Machine-learning estimates, not calculations

Task: estimate the ML-r2SCAN+rVV10 result for a samarium oxysulfide (01-11)/barium zinc fluoride (110) junction.
Answer: work of interfacial separation 1.06 J/m2

Task: estimate the ML-r2SCAN+rVV10 result for an actinium oxychloride (001)/silver gallium selenide (110) junction.
Answer: work of interfacial separation 0.42 J/m2

Task: estimate the ML-r2SCAN+rVV10 result for Cmcm ScGe2(010) on I4/m Hf5Te4(110).
Answer: work of interfacial separation 1.61 J/m2

Q: What does ML-r2SCAN+rVV10 give for platinum(001) deposited on Ta-terminated tantalum nitride (10−11) (tungsten carbide structure) (remark: this method has passed no lab check, and failed one on pairs that react)?
A: The work of separation (WoS) is 5.76 J/m2.